Estimated by a model fitted to DFT

ML-estimated r²SCAN+rVV10 predicts that HoS(100) deposited on CuSe₂(101) has a work of separation of 1.6 J/m2. ML-estimated r²SCAN+rVV10 predicts that PtS₂(0001) deposited on Ga₂S₃(010) has a work of separation of 0.2 J/m2. ML-estimated r²SCAN+rVV10 predicts that Pd(100) deposited on Bi₂SiO₅(110) (remark: this method failed a lab check: work of separation) has a work of separation of 1.2 J/m2. ML-estimated r²SCAN+rVV10 gives CuAu(101) on B-ended VB2(0001) (aluminium diboride structure) (remark: this method has passed no lab check, and failed one on pairs that react) a work of separation of 2.9 J/m2. ML-estimated r²SCAN+rVV10 predicts that Fm-3m Au(111) on Pa-3 PdAs2(100) has a work of separation of 1.7 J/m2. ML-estimated r²SCAN+rVV10 gives YCuS₂(100) deposited on cubic CdS(110) a work of separation of 0.5 J/m2. ML-estimated r²SCAN+rVV10 gives TbAs(100) deposited on Cu₃TaTe₄(100) (remark: this method failed a lab check: work of separation) a work of separation of 0.8 J/m2. ML-estimated r²SCAN+rVV10 gives Ru(101̄1) deposited on hexagonal Co(101̄1) a work of separation of 5 J/m2.